Surrogate-model predictions

Compound; Functional; Remark; Work of separation [J/m²]
P6/mmm AlB2(0001) on R-3m B6P(10-11); estimated r²SCAN+rVV10; this method failed a lab check: work of separation; 3.28
InSe(0001) [R3m]/TlBr(110) [Pm-3m] interface; estimated r²SCAN+rVV10; -; 0.26
FePd(101) [P4/mmm]/YAg(110) [Pm-3m] interface; estimated r²SCAN+rVV10; -; 3.05
CaAgAs(10-10) [P-62m]/AgYTe2(001) [P-42_1m] interface; estimated r²SCAN+rVV10; -; 1.07
CuAu(101) on TaN-ended TaN(10−11) (tungsten carbide structure); estimated r²SCAN+rVV10; this method has passed no lab check, and failed one on pairs that react; 2.4
NbRu(111) [P4/mmm]/TiRu(100) [Pm-3m] interface; estimated r²SCAN+rVV10; -; 4.84
CuAu3(100) [Pm-3m]/Ba2TiO4(001) [P2_1/c] interface; estimated r²SCAN+rVV10; this method failed a lab check: work of separation; 0.79
ScGe(001) [Cmcm]/Ba2TiSi2O8(110) [P4bm] interface; estimated r²SCAN+rVV10; this method failed a lab check: work of separation; 1.58
Tm(10-10) [P6_3/mmc]/MoSe2(0001) [P6_3/mmc] interface; estimated r²SCAN+rVV10; this method failed a lab check: work of separation; 1.58
Pd16S7(110) [I-43m]/NbRu(101) [P4/mmm] interface; estimated r²SCAN+rVV10; -; 3.98
Pnma NiGe(001) on P-6m2 NbN(10-10); estimated r²SCAN+rVV10; -; 1.87
Ga(010) on LiGaO2(010) (β-NaFeO2 structure); estimated r²SCAN+rVV10; this method failed a lab check: a work of adhesion's change between two substrates; 1.25